| Compound | Space group | Functional | Lightness in the CIE L*a*b* color space |
|---|---|---|---|
| InPd₄Y₅ | P4/mmm, #123 | ML-r²SCAN | 74 |
| Hf₃LaZn₁₂ | P4/mmm, #123 | ML-r²SCAN | 78 |
| Ti₈W | I4/mmm, #139 | ML-r²SCAN | 76 |
| Au₆Bi₃Mg₈Zr₃ | P6₃mc, #186 | ML-r²SCAN | 79 |
| Al₉Hf₂Mg | I4₁/amd, #141 | ML-r²SCAN | 84 |
| FeHfTi₂ | P4/mmm, #123 | ML-r²SCAN | 77 |
| Sc2Zn3Sn3 | Pmmm | ML-r²SCAN | 85 |
| Pt₂SnY₅ | I4/mcm, #140 | ML-r²SCAN | 75 |
| Al₄Nb₂Y | I4/mmm, #139 | ML-r²SCAN | 75 |
| Ge₃La₂O₂Y₄ | I4/mmm, #139 | ML-r²SCAN | 69 |
| BCo₆Pd₂ | Pm-3m, #221 | ML-r²SCAN | 83 |
| NiP₂Sc₂ | P6₃mc, #186 | ML-r²SCAN | 72 |
| Mn₂N₂NbPt₂Zr₃ | C2, #5 | ML-r²SCAN | 76 |
| Y2Pd5Ga4 | Fmmm | ML-r²SCAN | 76 |
| GaTi₆Zn₅ | Immm, #71 | ML-r²SCAN | 77 |
| CrHf₇N₄ | Pm, #6 | ML-r²SCAN | 74 |
| NiPt₄Zr | P2/m, #10 | ML-r²SCAN | 81 |
| Mg₃RhSi₂Zn₃ | P-62m, #189 | ML-r²SCAN | 77 |
| AlRu₂Ta | Cmcm, #63 | ML-r²SCAN | 78 |
| Au₃Sn₂Tb₃ | Cmcm, #63 | ML-r²SCAN | 77 |
| AsPTe₂U₄ | P2/m, #10 | ML-r2SCAN+rVV10 | 62 |
| CeAgIn | P-62m | ML-r²SCAN | 78 |
| VW₈ | I4/mmm, #139 | ML-r²SCAN | 79 |
| Ag₃Sn₂ | P-3m1, #164 | ML-r²SCAN | 90 |
| HfPdRh₂ | P4/mmm, #123 | ML-r²SCAN | 73 |
| LaNi₄Si₂Y | P-6m2, #187 | ML-r²SCAN | 76 |
| Fe₄GaIr₅Pd₂ | Cm, #8 | ML-r²SCAN | 84 |
| InRu₄Sc₅ | P4/mmm, #123 | ML-r²SCAN | 72 |
| Ti5TaC2N4 | Cmmm | ML-r²SCAN | 70 |
| Ca16Ce7Sm | P-6m2 | ML-r²SCAN | 83 |
| Ag₂IrPt₆SiTi₆ | R3m, #160 | ML-r²SCAN | 77 |
| As₄Ni₃Sc₂ | P1, #1 | ML-r²SCAN | 76 |